compound, functional, remark, "effective gate work function φm,eff [eV]"
Ti3Mo/Al2O3, ML-DFT (r2SCAN), a learned potential made the glass; this method failed a lab check, 3.72
Ca3W/ZrO2, ML-DFT (r2SCAN), a learned potential made the glass; this method failed a lab check, 3.54
"crystalline Zr3MoN4/HfSiO4, with 7 O/nm² at the interface", ML-DFT (r2SCAN), a learned potential made the glass; this method failed a lab check, 4.96
RuSi3/HfSiO4, ML-DFT (r2SCAN), a learned potential made the glass; this method failed a lab check, 4.34
crystalline Ti3HfC4 on amorphous ZrO2 with 2 O/nm² between them, ML-DFT (r2SCAN), a learned potential made the glass; this method failed a lab check, 3.54
Ag3Mo/SiO2, ML-DFT (r2SCAN), a learned potential made the glass; this method failed a lab check, 3.96
crystalline Zr3LuN4 on amorphous Al2O3 with 7 O/nm² between them, ML-DFT (r2SCAN), a learned potential made the glass; this method failed a lab check, 4.86
Al3In/HfO2, ML-DFT (r2SCAN), a learned potential made the glass; this method failed a lab check, 3.51